Task: estimate the ML model of the study of a defect (r2SCAN+rVV10, against HSE06's band edges, with one trapped carrier's self-interaction removed) result for Te in an interstitial position in ordered W0.5Mo0.5S2 (P-6m2, hexagonal) (remark: further charges may be stable).
Answer: energy of formation of the defect with the Fermi energy at the gap centre, in the growth limit that favours it 4.32 eV